Output of a DFT surrogate for real and hypothetical materials (not first-principles results):

[ML-DD-RSH-CAM] neighborite (NaMgF3), v(F) center (remark: further charges may be stable): transition level above valence band (0/-1) = 9.3 eV
[ML-r²SCAN+rVV10] Rb2SeI6 (P4/mnc), (101) facet: surface energy = 0.2 J/m2
[ML-r²SCAN with HSE06 band edges] CaSiO3 (P-1), S on O's site, in the growth that favours it most (remark: further charges may be stable): formation energy with Fermi level in mid gap = 1.3 eV
[ML-r²SCAN+rVV10] 1L-BiOI on a CoSi2(110) electrode: unrelaxed work of separation = 0.3 J/m²
[ML-HSE06] LiNbO2 (P63/mmc), Cl(O) center (remark: further charges may be stable): transition level above valence band (+1/0) = 1.6 eV
[ML-r2SCAN] amorphous SiO2/HfO2 with an oxide layer of 50% Al and 50% P (remark: a learned potential made the glass; this method failed a lab check; the HfO2 is largely crystalline): threshold shift = -0.10 V
[ML-r2SCAN] Sr2Cr7CuPt2N17 (P4/mmm): phonon-limited resistivity at 300 K = 80 μΩ cm
[ML-r²SCAN+rVV10 with HSE06 band edges] Ca4P2O(001) (I4/mmm) on top of SnF4(001) (I4/mmm): valence offset (film less substrate) = 5.2 eV
[ML-r²SCAN+rVV10] amorphous B54Si33Al10Hf3 oxide (remark: a learned potential made the glass): formation energy = -2.8 eV/atom
[ML-r2SCAN] Hf5Ga3/AlGaAs2(001): interface energy = 0.2 J/m²
[ML-r2SCAN] CuSiZn (Imm2): shear modulus = 47 GPa
[ML-r2SCAN] Zr3TaAl2C2 (P3m1), (01-12) surface: work function = 3.7 eV
[ML-r²SCAN+rVV10] melt-quenched amorphous P24Se42Te34 (remark: a learned potential made the glass): Young's modulus = 16 GPa
[an ML model of the study of adsorption in HSE06+D4 (starting from r²SCAN's structures)] Y3Ga2Al3 (P63/mcm), (0001) facet: adsorption energy of S by HSE06+D4 = -3.1 eV
[ML-r²SCAN, quasi-harmonic to first order] Cu2Zn3S4 (Cm): mean linear thermal expansion at 300 K by r2SCAN = 10 10⁻⁶/K
[ML-r²SCAN+rVV10 with HSE06 band edges] CaMg2As2(0001) (P-3m1) covered by Sr(0001) (P63/mmc) (remark: this method failed a lab check): electron barrier = 0.5 eV